Neural-network predictions for possibly hypothetical materials (not first-principles results).

[ML-r2SCAN+rVV10 with HSE06 band edges] Zr2Ni(101) [I4/mcm] on top of MgSiN2(010) [Pna2_1] (remark: this method failed a lab check): n-type Schottky barrier = 2.59 eV
[ML-r2SCAN+rVV10] Hg(SH)Br (P63mc): formation energy from the elements = -0.29 eV/atom
[ML-BEEF-vdW, on RPBE's structures] tetragonal Ta4ZrC4(001) (I4/m): BEEF-vdW hydrogen adsorption energy E_ads = -0.48 eV
[ML-HSE06 + spin-orbit coupling] In0.0625Ga0.9375As0.125P0.875/Al0.375In0.625P heterojunction, coherently strained to (110)-oriented GaAs (remark: this method failed a lab check): VBO (first layer − the second layer) = 0.28 eV
[ML-DD-RSH-CAM] orthorhombic Ge4Se9 (Pca2_1), substitutional platinum impurity at the selenium site (Pt_Se) (remark: further charges may be stable): (+/0) defect level above the top of the valence band = 0.97 eV
[ML-HSE06] rhombohedral B6TeO12 (R-3): ε_∞ = 2.62
[ML-r2SCAN+rVV10] orthorhombic RbLiSe(131) (Cmcm): ionisation energy = 3.98 eV
[ML-r2SCAN] ScSi on ZnO(10-10): interface energy per unit area = -3.08 J m⁻²